Machine-learning estimates, not calculations

ML-estimated r²SCAN run on silicon carbide (P6_3mc), migration of the Nb interstitial, 4H, +2 charge state finished: migration barrier = 2.69 eV